Estimates, from a fitted model

Each compound, then its ML-estimated band gap [electron volts]
LuMg3Tl4As3Se11: 1.56
KSiIn0.94Ga0.06S4: 3.37
K6Re6GeSe16: 1.24
LiCaVSe4: 1.27
Na2BaP2Te6: 1.63
CuAs2: 0.99
K3MnWO8: 1.68
Ce3TiO8: 2.94
InP0.9Sb0.1 [#216]: 1.12
Sm3Y0.75B0.25WO9: 3.75
Ba4Mg5Cd6Sb10: 0.46
Ga0.98In0.02P: 2.26
Sr3Bi(PS4)3: 2.69
ZnS0.99Se0.01: 3.61
Sr4TaGaO8: 4.44
RbYO2: 5.58
Cu3NbS3.41Se0.59: 2.45
Ba0.9Mg0.1K2GeS4: 3.74
FeSb4Si4: 0.59
K2TiSe2Te: 1.13
Ag2O0.6Se0.4 [#224]: 1.10
Ba2Sc0.7Fe0.3TaO6: 2.60
Cs2S4Se9Si3Zn6: 3.13
Ca2KO15P5 [Pc]: 7.80
BaGeO2: 3.00
Gd0.1Tb0.9In3S6: 1.19
Ca(InSe2)2: 2.16
KSiAsS5: 2.65
TlBiTe1.5Se0.5: 0.10
Zr2S0.75O0.25N2 [#194]: 2.92
Zr0.22Ti0.78S3: 1.15
In2Ru2O7: 0.62